CsErP4O12(100) surface (space group P21, No. 4), from the bulk band edges by ML-r2SCAN (remark: 4f levels left out) => E_vac − E_VBM 8.6 eV
Ga8Al7BiAs8P8(010) surface (space group P1, No. 1), from the bulk band edges by ML-r2SCAN => E_vac − E_VBM 5.1 eV
AuAlWO6(011) surface (space group P1, No. 1), from the bulk band edges by ML-HSE06 => E_vac − E_VBM 8.9 eV
Sr8PtGe2O14(100) surface (space group C2, No. 5), from the bulk band edges by ML-HSE06 => E_vac − E_VBM 4.5 eV
MgI2 (space group P-3m1), (10-10) surface, from the bulk band edges by ML-r²SCAN+rVV10 => E_vac − E_VBM 6.9 eV
MgTiO3(0001) surface (space group R-3, No. 148), from the bulk band edges by ML-r²SCAN+U => E_vac − E_VBM 6.0 eV
Li3BS3 (space group P21/c), (100) surface, from the bulk band edges by ML-HSE06 => E_vac − E_VBM 6.1 eV
La6IrO12 (space group R-3), (12-32) surface, from the bulk band edges by ML-r2SCAN => E_vac − E_VBM 5.1 eV
CsCaBr3 (space group Pnma), (001) surface, from the bulk band edges by ML-r²SCAN+rVV10 => E_vac − E_VBM 7.2 eV
Li2MoO3 (space group C2/m), (110) surface, from the bulk band edges by ML-HSE06 => E_vac − E_VBM 4.2 eV
C11H15ClN4O(001) surface (space group P-1, No. 2), from the bulk band edges by ML-HSE06 => E_vac − E_VBM 6.2 eV
MnSiB (space group I4mm), (001) surface, from the bulk band edges by ML-r2SCAN => E_vac − E_VBM 4.6 eV